Estimates, from a fitted model

ML-estimated fundamental gap [eV]:
Zr5Tl4S12: 1.51
Sr<sub>0.92</sub>Nd<sub>0.08</sub>C<sub>2</sub>: 2.79
Li<sub>1.98</sub>Rb<sub>0.02</sub>CuSiO<sub>4</sub>: 3.29
ZrP<sub>3</sub>RuO<sub>11</sub> (R-3c): 2.37
YHS2O6: 6.25
Ga<sub>1.1</sub>Cu<sub>0.89</sub>Se<sub>2.11</sub>: 1.61
K<sub>2</sub>PtO<sub>3</sub>: 1.39
MgAg<sub>4</sub>Mo<sub>3</sub>O<sub>12</sub>: 2.95
CrSi<sub>3</sub>Cl<sub>3</sub>O<sub>15</sub>: 2.96
SrC<sub>2</sub>H<sub>7</sub>PS<sub>8</sub>: 3.43
Sr2.82Zn0.18GaP3: 1.29
La<sub>3</sub>CoGeS<sub>7</sub>: 1.66
CaZrO0.15Se2.85: 1.42
Ga(CuSe)<sub>3</sub>: 1.21
SnSb2O6 (C2/c): 2.86
SrHgSn<sub>0.02</sub>Ge<sub>0.98</sub>Te<sub>4</sub>: 1.00
ZnO<sub>0.97</sub>F<sub>0.03</sub>: 3.33
Cu<sub>1.99</sub>Zn<sub>0.43</sub>Cd<sub>0.6</sub>Ge<sub>0.99</sub>Se<sub>4</sub>: 1.28
Mg0.5Mn0.5MoN2: 1.15
Cu0.1Ni0.9H12SO9: 3.81
Cs<sub>2</sub>SCl<sub>6</sub>: 2.74
CsLiMo<sub>3</sub>PtO<sub>9</sub>: 1.03
Sr0.3Ba0.7N6 (P21/m): 4.67
Sr<sub>4</sub>La<sub>6</sub>O<sub>13</sub>: 5.01